Properties predicted by machine learning for materials that may not exist (not calculations).

[ML-r2SCAN, quasi-harmonic to first order] ReB (P-3m1, trigonal): direction-averaged linear expansion coefficient α_L(300 K) computed with the r2SCAN functional = 4.4 ppm/°C
[ML-r²SCAN] BiCu2O4 (P2221): estimated bandgap = 0.23 eV
[ML-r²SCAN] CaIrSn (P4/nmm, tetragonal), (108) face: vacuum work function = 3.51 eV
[ML-r2SCAN+rVV10] YBe9SiNi4 (Amm2, orthorhombic): E_form = -0.32 eV/atom
[ML-r²SCAN] Dy3TlS6 (Pnnm, orthorhombic), (010) face, from the bulk band edges (remark: 4f levels left out): ionization energy = 5.91 eV
[ML-r2SCAN+rVV10] K3Ca2USe6 (C2/m, monoclinic): modulus of elasticity in shear = 21.4 GPa
[ML-r2SCAN+rVV10] a-Si34.3Nb1.8O45.4N18.5 (remark: a learned potential made the glass): formation energy per atom (E_form) = -2.30 eV/atom
[ML-r2SCAN+rVV10] amorphous Zn49Al32Si19 oxide (remark: a learned potential made the glass): formation energy per atom (E_form) = -2.46 eV/atom